Estimates, from a fitted model

# ML-estimated atomic volume [Å^3]; ML-estimated Hill shear modulus [GPa]; ML-estimated energy of formation [eV/atom]
AlSiH9C3I2O = 14.97 6.0 -0.48
NaSr3Al4AsS12 = 23.7 19 -1.50
Fe2Te2Cl7 = 26.2 9 -0.83
Er2B2I2O5 (No. 55) = 18.72 22 -2.87
SnS7Cl2 = 26.0 8 -0.32
SbSI3F6 = 24.7 4.8 -1.40
GdCd3P3 = 23.0 34 -0.61
LiCuH6Zr6N4 = 10.39 90 -1.10
Eu0.72Ba0.28Zn2As2 = 22.7 34 -0.77
Sr2CdS2I2 = 30.8 16 -1.78
CsZnBr3 = 34.7 6.0 -1.60
Ba3Ga2Cl2O5 = 19.43 30 -2.76
Al4GeO7 = 12.28 54 -3.08
RuS1.7Se0.3 (No. 205) = 15.10 120 -0.69
TlHg3As2F3 = 20.8 14 -1.01
LiMg2MnF7 = 11.31 41 -3.51
Ca3PrRu2O9 = 12.66 56 -2.51
Ce2Zn3Si3.6Ge2.4 = 19.21 48 -0.46
Mn2TlS2 = 21.4 21 -0.79
Rb5Cs2PrF10 = 23.1 12 -3.21
Na2La12S8I12O17 = 24.3 21 -2.54
H3C6SI2O3 = 15.91 6.1 -0.21
La2Ti2O5Mo2 = 13.73 76 -2.56
Sr2NaO6Cl = 13.13 35 -1.80